Q: What does ML-r2SCAN give for Mg in Cu at 900 K?
A: The grain-boundary segregation free energy ΔG_seg is -0.44 eV.

Task: estimate the ML-r2SCAN result for Mo with Be in solid solution (800 K).
Answer: grain-boundary segregation free energy ΔG_seg -1.33 eV

Q: What does ML-r2SCAN give for B solute in hcp Co at 750 K?
A: The grain-boundary segregation free energy ΔG_seg is -1.28 eV.

Task: estimate the ML-r2SCAN result for Al with Cd in solid solution (550 K).
Answer: grain-boundary segregation free energy ΔG_seg -0.38 eV

Q: What does ML-r2SCAN give for Cu with Sb in solid solution (700 K)?
A: The grain-boundary segregation free energy ΔG_seg is -0.72 eV.

Task: estimate the ML-r2SCAN result for Pd with Be in solid solution (500 K).
Answer: grain-boundary segregation free energy ΔG_seg -0.54 eV

Q: What does ML-r2SCAN give for Ba in Al at 900 K?
A: The grain-boundary segregation free energy ΔG_seg is -2.19 eV.

Q: What does ML-r2SCAN give for Ag with Na in solid solution (600 K)?
A: The grain-boundary segregation free energy ΔG_seg is -0.25 eV.

Task: estimate the ML-r2SCAN result for Ti with La in solid solution (650 K).
Answer: grain-boundary segregation free energy ΔG_seg -0.43 eV

Task: estimate the ML-r2SCAN result for Mg in Ti at 600 K.
Answer: grain-boundary segregation free energy ΔG_seg -0.17 eV

Task: estimate the ML-r2SCAN result for Al with In in solid solution (400 K).
Answer: grain-boundary segregation free energy ΔG_seg -0.52 eV

Q: What does ML-r2SCAN give for Al with La in solid solution (500 K)?
A: The grain-boundary segregation free energy ΔG_seg is -1.82 eV.

Q: What does ML-r2SCAN give for Hg in Al at 800 K?
A: The grain-boundary segregation free energy ΔG_seg is -0.42 eV.

Task: estimate the ML-r2SCAN result for Os in Ni at 450 K.
Answer: grain-boundary segregation free energy ΔG_seg -0.16 eV

Q: What does ML-r2SCAN give for Ag with Tl in solid solution (450 K)?
A: The grain-boundary segregation free energy ΔG_seg is -0.27 eV.

Task: estimate the ML-r2SCAN result for Cu with Fe in solid solution (600 K).
Answer: grain-boundary segregation free energy ΔG_seg -0.15 eV

Task: estimate the ML-r2SCAN result for Ti with In in solid solution (850 K).
Answer: grain-boundary segregation free energy ΔG_seg -0.23 eV

Q: What does ML-r2SCAN give for W with Cr in solid solution (400 K)?
A: The grain-boundary segregation free energy ΔG_seg is -0.68 eV.

Q: What does ML-r2SCAN give for Cu with As in solid solution (650 K)?
A: The grain-boundary segregation free energy ΔG_seg is -0.60 eV.

Task: estimate the ML-r2SCAN result for Pd with B in solid solution (800 K).
Answer: grain-boundary segregation free energy ΔG_seg -0.30 eV

Q: What does ML-r2SCAN give for Pt with Os in solid solution (650 K)?
A: The grain-boundary segregation free energy ΔG_seg is 0.01 eV.

Task: estimate the ML-r2SCAN result for Ti with Te in solid solution (450 K).
Answer: grain-boundary segregation free energy ΔG_seg -0.47 eV

Q: What does ML-r2SCAN give for Ca in Ta at 450 K?
A: The grain-boundary segregation free energy ΔG_seg is -1.19 eV.

Task: estimate the ML-r2SCAN result for Al with Sc in solid solution (450 K).
Answer: grain-boundary segregation free energy ΔG_seg -0.39 eV

Task: estimate the ML-r2SCAN result for Ta with As in solid solution (600 K).
Answer: grain-boundary segregation free energy ΔG_seg -1.44 eV

Task: estimate the ML-r2SCAN result for Cu with Ti in solid solution (450 K).
Answer: grain-boundary segregation free energy ΔG_seg -0.46 eV

Task: estimate the ML-r2SCAN result for Cu with N in solid solution (450 K).
Answer: grain-boundary segregation free energy ΔG_seg -0.66 eV

Task: estimate the ML-r2SCAN result for Ta with Zr in solid solution (750 K).
Answer: grain-boundary segregation free energy ΔG_seg -0.52 eV

Q: What does ML-r2SCAN give for Mo with Ru in solid solution (800 K)?
A: The grain-boundary segregation free energy ΔG_seg is -0.93 eV.

Q: What does ML-r2SCAN give for Al with Ir in solid solution (850 K)?
A: The grain-boundary segregation free energy ΔG_seg is -0.62 eV.

Q: What does ML-r2SCAN give for Pt with As in solid solution (550 K)?
A: The grain-boundary segregation free energy ΔG_seg is -0.72 eV.

Task: estimate the ML-r2SCAN result for Si in Ni at 400 K.
Answer: grain-boundary segregation free energy ΔG_seg -0.43 eV